Surrogate-model predictions

We ran ML-DFT-HSE06 on the (P_W–Si_Se) defect complex in 2H-WSe2 (No. 194) and found that its complex binding energy (energy released on pairing) for P_W′ + Si_Se′ -> (P_W–Si_Se)′′ is -0.14 eV.